Estimated by a model fitted to DFT

Within ML-predicted r2SCAN+rVV10, Pbcn W2C(010) on Fm-3m TaN(100) is found to have a work of separation per unit area of 4.1 J/m².
Os(0001) on top of Mo3Ga(110) was studied in ML-predicted r2SCAN+rVV10, where its work of separation per unit area equals 5.4 J/m².
Sr3GeO(010) on top of YN(100) was studied in ML-predicted r2SCAN+rVV10, where its work of separation per unit area equals 0.9 J/m².
R-3m Sb(0001) on Pm-3m PaIr3(111) was studied in ML-predicted r2SCAN+rVV10, where its work of separation per unit area equals 2.1 J/m².
Within ML-predicted r2SCAN+rVV10, CaTe(100) on top of hexagonal GaN(10-10) is found to have a work of separation per unit area of 0.7 J/m².
Within ML-predicted r2SCAN+rVV10, P4/mmm TiAl(110) on Pm-3m TmMg(110) is found to have a work of separation per unit area of 2.4 J/m².
ZrRu(111) on top of ThP(100) was studied in ML-predicted r2SCAN+rVV10, where its work of separation per unit area equals 3.2 J/m².
NbIr(100) on top of Mo2N(001) was studied in ML-predicted r2SCAN+rVV10, where its work of separation per unit area equals 4 J/m².
CuMnAs(001) on top of WC(11-20) was studied in ML-predicted r2SCAN+rVV10, where its work of separation per unit area equals 3.7 J/m².
P213 RhSi(110) on Pm-3m TiRu(100) was studied in ML-predicted r2SCAN+rVV10, where its work of separation per unit area equals 4.1 J/m².
Within ML-predicted r2SCAN+rVV10, PdTe(10-10) on top of Ag(100) is found to have a work of separation per unit area of 1.5 J/m².
InBi(001) on top of Pd3Te2(010) was studied in ML-predicted r2SCAN+rVV10, where its work of separation per unit area equals 0.9 J/m².
TmIn3(110) on top of RbHoSe2(10-14) was studied in ML-predicted r2SCAN+rVV10 (remark: this method failed a lab check: work of separation), where its work of separation per unit area equals 0.9 J/m².
Cu(100) on top of ZnF2(100) was studied in ML-predicted r2SCAN+rVV10 (remark: this method failed a lab check: work of separation), where its work of separation per unit area equals 0.6 J/m².
Within ML-predicted r2SCAN+rVV10, YGa2(0001) on top of SnSe(010) (Cmcm) (remark: this method failed a lab check: work of separation) is found to have a work of separation per unit area of 1.7 J/m².
Nb3Sn(110) on top of Cr3C2(001) was studied in ML-predicted r2SCAN+rVV10, where its work of separation per unit area equals 4.7 J/m².